Estimates, from a fitted model

Columns: ML-estimated modulus of compression [GPa]; ML-estimated formation enthalpy [eV atom⁻¹]; ML-estimated atomic volume [Å³]; ML-estimated thermal conductivity k [W/(cm K)]
Zr5AlN3: 179, -1.46, 15.0, 0.13
V1.4Pt0.6Al20.2: 92, -0.17, 16.5, 0.20
Pr0.7Nd0.3N: 132, -1.64, 17.2, 0.026
K(HfSb3)4: 64, -0.46, 27, 0.066
WNiAs2: 164, -0.23, 15.0, 0.10
Ti2Al5Pd: 115, -0.55, 15.6, 0.24
Mg0.8Zr1.2FeH6: 93, -0.38, 8.0, 0.040
Fe0.6Mg1.4SiO4: 137, -2.91, 10.7, 0.035